{"compound": "La7Fe7Co21Re3B11", "space_group": "P6/mmm", "method": "ML-r²SCAN", "transverse sound speed [km/s]": 2.94}
{"compound": "Sb2ThRh2", "space_group": "C2/c", "method": "ML-r²SCAN", "transverse sound speed [km/s]": 2.00}
{"compound": "CdZn₂BeTe₄", "space_group": "#26", "method": "ML-r2SCAN+rVV10", "transverse sound speed [km/s]": 2.07}
{"compound": "Ta₅Mo₂C₇", "space_group": "#65", "method": "ML-r²SCAN", "transverse sound speed [km/s]": 4.09}